Estimated by a model fitted to DFT

- ZnIn2Se4(100) (I-4) deposited on Sr2Nb2O7(010) (Cmc2_1): estimated r²SCAN+rVV10 work of separation W_sep 0.21 J m⁻²